# Approximate values from a learned model for real and hypothetical materials

a-Zr0.8La0.2O1.9/4H-SiC heterojunction by ML-r2SCAN with hybrid band edges (remark: a learned potential made the glass; this method failed a lab check) => electron barrier 0.3 eV
hexagonal Na2 Te2 [P63/mmc] by ML-r2SCAN and r2SCAN+rVV10 => electronic permittivity 6.5